According to ML-r²SCAN, Sb in Rh at 400 K has a ΔG_seg at grain boundaries of -0.7 eV.